Estimates for ideal, clean interfaces

Calculations on SnF4 (001) [I4/mmm] deposited on AgCuS (110) [Cmcm] with ML-predicted r2SCAN+rVV10 yield an ideal work of separation of 0.51 J m⁻².

Calculations on Pb2ZrTiO6 (100) [I4mm] [perovskite (110)] deposited on GaAs (100) [F-43m] with ML-predicted r2SCAN+rVV10 yield an ideal work of separation of 1.51 J m⁻².

With ML-predicted r2SCAN+rVV10, we obtain for Pca21 ZrO2(100) on Fd-3m Y2Ti2O7(100) an ideal work of separation of 1.72 J m⁻².

With ML-predicted r2SCAN+rVV10, we obtain for Nb (111) [Im-3m] deposited on Rh (111) [Fm-3m] an ideal work of separation of 4.87 J m⁻².

With ML-predicted r2SCAN+rVV10, we obtain for ZnF2 (100) [P4_2/mnm] deposited on Te3SeO8 (001) [P-1] an ideal work of separation of 0.41 J m⁻².

Calculations on NbTe4 (100) [P4/mcc] deposited on InOF (011) [Fddd] with ML-predicted r2SCAN+rVV10 (remark: this method failed a lab check: work of separation) yield an ideal work of separation of 0.44 J m⁻².

With ML-predicted r2SCAN+rVV10, we obtain for Pd4Se (001) [P-42_1c] deposited on Mo (100) [Im-3m] an ideal work of separation of 4.75 J m⁻².

With ML-predicted r2SCAN+rVV10, we obtain for Zr5Al3C (0001) [P6_3/mcm] deposited on Ag (100) [Fm-3m] an ideal work of separation of 2.55 J m⁻².

Calculations on RbGeI3 (100) [Pm-3m] deposited on FeSe2 (101) [Pnnm] with ML-predicted r2SCAN+rVV10 yield an ideal work of separation of 0.38 J m⁻².

With ML-predicted r2SCAN+rVV10, we obtain for Pt (001) on Mo-terminated SrMoO3 (001) (remark: this method has passed no lab check, and failed one on pairs that react) an ideal work of separation of 2.56 J m⁻².

With ML-predicted r2SCAN+rVV10, we obtain for I4/mmm TiAl3(101) on P63/mmc AuSn(10-11) an ideal work of separation of 2.54 J m⁻².

With ML-predicted r2SCAN+rVV10, we obtain for I41/amd YPO4(100) on P63/mmc InSe(0001) an ideal work of separation of 0.28 J m⁻².

With ML-predicted r2SCAN+rVV10, we obtain for Mo3Si (110) [Pm-3n] deposited on IrSb3 (110) [Im-3] (remark: this method failed a lab check: work of separation) an ideal work of separation of 3.34 J m⁻².

Calculations on Fm-3m NdSe(100) on P-6m2 MoC(10-10) with ML-predicted r2SCAN+rVV10 yield an ideal work of separation of 2.46 J m⁻².

With ML-predicted r2SCAN+rVV10, we obtain for P-6m2 WC(11-20) on Pm-3m ScPd3(111) an ideal work of separation of 4.21 J m⁻².

Calculations on HfW2 (111) [Fd-3m] deposited on Mo (111) [Im-3m] with ML-predicted r2SCAN+rVV10 yield an ideal work of separation of 5.34 J m⁻².